README: all listed values are machine-learned estimates of what the stated method would give and should not be cited as calculations or measurements. Some random noise has been added.

The table lists the estimated HSE06 cumulative binding energy for the Se2AlV cluster in Si (remark: all defects neutral) as about 6.62 eV.
This section concerns a complex of Sr at a site normally held by Ti and the O monovacancy at nearest-neighbour separation in anatase TiO2 (remark: all defects neutral), whose defect-defect binding energy in estimated HSE06 is 4.9 eV.
Estimated HSE06 puts the complex binding energy (sum of the two neutral formation energies minus that of the neutral pair) for the first-neighbour pair formed by a single Zn interstitial and Sc at a site normally held by Si in SiGe at 3.25 eV.
Note that the estimated HSE06 defect-pair binding energy for As occupying one Te site and Na at an interstitial site in adjacent positions in the ZnTe lattice (remark: all defects neutral) is about 2.2 eV.
Our estimated r2SCAN estimate of the segregation energy (negative when the best interface site is more stable than a site inside the semiconductor) for Bi at a site normally held by Si at the interface that Si(001) forms with Mo (bcc) (remark: an idealized interface) is -0.62 eV.
For a defect pair in SiGe, ordered as zinc blende (the real alloy is random) with a single In atom replacing Ge next to the V_Si defect, we find the estimated HSE06 pair dissociation energy (energy needed to split the neutral pair into isolated neutral defects) to be about 2.19 eV.
With estimated HSE06, the neutral-state binding energy for a pair of adjacent defects in crystalline InGaZnO4, with Ga and Zn ordered in rows comprising substitutional Ba on the Zn site and substitutional N on the O site is -0.2 eV.
The estimated HSE06 value of the total binding energy (neutral cluster relative to all its separate neutral parts, positive if bound) for the vacancy-centred AlBV cluster in germanium is 0.51 eV.
Density functional theory with estimated r2SCAN puts the interfacial dopant segregation energy for the Co_i defect at the boundary between Si(111) and a film of Rh (fcc) (remark: an idealized interface) at about -2.1 eV.
The predicted relaxed work of separation for Cu(111)/CaO(001) (rock salt structure) with 0.67 ML of Cl between film and substrate (remark: this method failed a lab check: a work of adhesion's change between two substrates), using estimated r2SCAN+rVV10, is 0.6 J/m².
Evaluating the work of separation for CuAu(101) in contact with Cu2O(111) (cuprite structure) across an interface containing 7.5e14 H atoms per square centimetre (remark: not checked against measurements) with estimated r2SCAN gives 0.7 J/m2.
The estimated HSE06 result for the cumulative binding energy of a vacant site bordered by one Bi and three Sn in substitutional positions in silicon (remark: all defects neutral) is 4.2 eV.
The entry for O at an interstitial site placed at the Sr-on-Si(110) interface (remark: an idealized interface) records the estimated r2SCAN bulk-to-interface transfer energy (dopant energy at the best interface site minus that in the semiconductor) as -3.2 eV.
Density functional theory with estimated r2SCAN puts the relaxed film-substrate work of separation for Co(0001)/Sn-ended SrSnO3(010) (orthorhombic perovskite structure) with P at 10.2 atoms per nm² between film and substrate (remark: not checked against measurements) at about 0.6 J/m².
